Within ML-HSE06 + SOC, Al₀.₅Ga₀.₅As₀.₈₁₂₅Sb₀.₁₈₇₅/Ga₀.₂₅In₀.₇₅As on a (001) GaAs₀.₇₅Sb₀.₂₅ substrate (remark: this method failed a lab check) is found to have a band offset VBM(Al₀.₅Ga₀.₅As₀.₈₁₂₅Sb₀.₁₈₇₅) − VBM(In₀.₇₅Ga₀.₂₅As) of -0.19 eV.
GaP₀.₄₃₇₅As₀.₅₆₂₅/AlAs on a (110) GaAs substrate was studied in ML-HSE06 + SOC (remark: this method failed a lab check), where its band offset VBM(GaAs₀.₅₆₂₅P₀.₄₃₇₅) − VBM(AlAs) equals 0.43 eV.